Surrogate-model predictions for real and hypothetical materials (not simulated directly).

| Compound | Space group | System | Functional | Result |
|---|---|---|---|---|
| ZnIr4Bi6 | No. 121 | - | ML-r2SCAN | interband part of Im ε(ω) at a photon energy of 0.5 eV 44.4 |
| BeSiSb2 | R3m | at 300 K | ML-r2SCAN | phonon thermal conductivity for a grain size of 100 nm 19.6 W/mK |
| La3PtIn11 | No. 164 | - | ML-r2SCAN | interband part of Im ε(ω) at a photon energy of 1 eV 49.0 |
| Ho2AlPd3As4 | No. 115 | - | ML-r2SCAN | solar energy absorption of an opaque layer 47.1 % |